Estimates, from a fitted model

Each compound, then its ML-estimated formation enthalpy [eV/atom]
KAgCl2 | -1.44
ErTa24CuAs5 | -0.29
ErSbTe | -1.19
EuMg3 | -0.11
Er0.32Ti0.68O1.909 | -3.50
LuPt5 (P6/mmm) | -0.56
Ce2O2Ba2 | -2.13
SrSe0.2Te0.8 | -2.04